monoclinic La2V3Tc2Te2O20 [#15] by ML-DFT-r2SCAN -> formation energy from the elements -2.3 eV per atom
orthorhombic Zr4BN2 [#63] by ML-DFT-r2SCAN -> formation energy from the elements -1.4 eV per atom